compound; space group; method; result
K2Ba6ThPbS10; P2/m, monoclinic; ML-r2SCAN; electronic part of the relative permittivity at the r²SCAN level 4.75
BaLa2CoO5; Immm, orthorhombic; ML-HSE06; electronic part of the relative permittivity (εel) 4.29
AgCdInSe3; Cc; ML-PBEsol+U; electronic part of the relative permittivity (εel) 8.5
NaNbN2; C2/c, monoclinic; ML-HSE06; electronic part of the relative permittivity (εel) 7.14
ThOBr2; P2, monoclinic; ML-HSE06; electronic part of the relative permittivity (εel) 4.14
MgFe3(PO4)3; P1, triclinic; ML-HSE06; electronic part of the relative permittivity (εel) 3.02
Cu2BaO4; Fd-3m; ML-HSE06; electronic part of the relative permittivity (εel) 5.83
FeCrO3; Cm, monoclinic; ML-HSE06; electronic part of the relative permittivity (εel) 5.42
Ag4Hf3S8; P213, cubic; ML-r2SCAN; electronic part of the relative permittivity at the r²SCAN level 7.94
Cu2CdGeSeS3; Cm, monoclinic; ML-HSE06; electronic part of the relative permittivity (εel) 7.09
RbCa(CO3)F; P-6m2, hexagonal; ML-r2SCAN; electronic part of the relative permittivity (εel) 2.35
Cs3TeSe; P-1, triclinic; ML-r2SCAN; electronic part of the relative permittivity at the r²SCAN level 3.89